At the ML-r2SCAN with hybrid band edges level, the a-Hf0.9Al0.1O1.95/1L WSe2 heterojunction (remark: a learned potential made the glass; this method failed a lab check) shows an electron barrier of 1.54 eV.
At the ML-r2SCAN with hybrid band edges level, the a-Si0.7La0.3O1.13N0.48/1L WSe2 heterojunction (remark: a learned potential made the glass; this method failed a lab check) shows an electron barrier of 2.05 eV.
According to ML-r2SCAN with hybrid band edges, amorphous Al2Mg2O5 on InP (remark: a learned potential made the glass; this method failed a lab check) has an electron barrier of 2.51 eV.
At the ML-r2SCAN with hybrid band edges level, amorphous Nb0.7N0.3O1.3 on Si (remark: a learned potential made the glass; this method failed a lab check) shows an electron barrier of -0.04 eV.
According to ML-r2SCAN with hybrid band edges, amorphous In0.6Sc0.4O1.29N0.14 on monolayer WS2 (remark: a learned potential made the glass; this method failed a lab check) has an electron barrier of 0.05 eV.
At the ML-r2SCAN with hybrid band edges level, amorphous Ge0.9Ti0.1O1.71N0.19 on 4H-SiC (remark: a learned potential made the glass; this method failed a lab check) shows an electron barrier of 0.08 eV.
According to ML-r2SCAN with hybrid band edges, the a-As0.5Ti0.5O1.64N0.41/4H-SiC heterojunction (remark: a learned potential made the glass; this method failed a lab check) has an electron barrier of -0.09 eV.
At the ML-r2SCAN with hybrid band edges level, the a-ScNbO4/GaN heterojunction (remark: a learned potential made the glass; this method failed a lab check) shows an electron barrier of 1.12 eV.
According to ML-r2SCAN with hybrid band edges, the a-Ge0.7Hf0.3O1.71N0.19/4H-SiC heterojunction (remark: a learned potential made the glass; this method failed a lab check) has an electron barrier of 0.22 eV.
According to ML-r2SCAN with hybrid band edges, amorphous Al0.8Sc0.2O1.5 on 4H-SiC (remark: a learned potential made the glass; this method failed a lab check) has an electron barrier of 1.14 eV.
At the ML-r2SCAN with hybrid band edges level, the a-Hf0.5Be0.5O1.93Zr0.21/4H-SiC heterojunction (remark: a learned potential made the glass; this method failed a lab check) shows an electron barrier of 0.97 eV.
At the ML-r2SCAN with hybrid band edges level, amorphous Al0.7B0.3O0.91N0.39 on GaAs (remark: a learned potential made the glass; this method failed a lab check) shows an electron barrier of 2.51 eV.
At the ML-r2SCAN with hybrid band edges level, amorphous Hf0.9Si0.1O2 on monolayer MoS2 (remark: a learned potential made the glass; this method failed a lab check) shows an electron barrier of 2.35 eV.
At the ML-r2SCAN with hybrid band edges level, the a-Hf0.8Y0.2O1.38N0.35/4H-SiC heterojunction (remark: a learned potential made the glass; this method failed a lab check) shows an electron barrier of 0.30 eV.
According to ML-r2SCAN with hybrid band edges, the a-Zr0.6Ga0.4O1.8/GaN heterojunction (remark: a learned potential made the glass; this method failed a lab check) has an electron barrier of 1.40 eV.
At the ML-r2SCAN with hybrid band edges level, the a-Ge0.8In0.2O1.9/GaN heterojunction (remark: a learned potential made the glass; this method failed a lab check) shows an electron barrier of 0.09 eV.